MgMn<sub>6</sub>Sr<sub>6</sub> (P6/mmm, #191)
functional: ML-r²SCAN
smallest intraband plasma frequency: 1.09 eV

Al<sub>4</sub>MgSn<sub>3</sub>Sr<sub>2</sub> (P-4m2, #115)
functional: ML-r²SCAN
smallest intraband plasma frequency: 1.94 eV

Fe<sub>2</sub>HfSi<sub>2</sub> (I4/mmm, #139)
functional: ML-r²SCAN
smallest intraband plasma frequency: 3.07 eV

AlBa<sub>2</sub>Se<sub>4</sub> (P2<sub>1</sub>/m, #11)
functional: ML-r2SCAN+rVV10
smallest intraband plasma frequency: 0.04 eV

Ca5In4Pd2Rh6 (Fmmm)
functional: ML-r²SCAN
smallest intraband plasma frequency: 2.45 eV

CaGa<sub>2</sub>Ir<sub>2</sub>Mg (P-3m1, #164)
functional: ML-r²SCAN
smallest intraband plasma frequency: 2.51 eV

ScMgCu2Ge2 (P-3m1)
functional: ML-r²SCAN
smallest intraband plasma frequency: 4.72 eV

As<sub>5</sub>Au<sub>4</sub>Bi<sub>2</sub>Mg<sub>3</sub>Pu (P3m1, #156)
functional: ML-r2SCAN+rVV10
smallest intraband plasma frequency: 0.85 eV

CoGa<sub>8</sub>Sc<sub>2</sub> (P4/mmm, #123)
functional: ML-r²SCAN
smallest intraband plasma frequency: 3.52 eV

AgMn<sub>4</sub>Ru<sub>3</sub>Y<sub>2</sub> (P-4m2, #115)
functional: ML-r²SCAN
smallest intraband plasma frequency: 1.79 eV

Sc6Cr2Fe3Ge6 (C2/m)
functional: ML-r²SCAN
smallest intraband plasma frequency: 1.08 eV

Sc2PdPt2In (Ibam)
functional: ML-r²SCAN
smallest intraband plasma frequency: 2.90 eV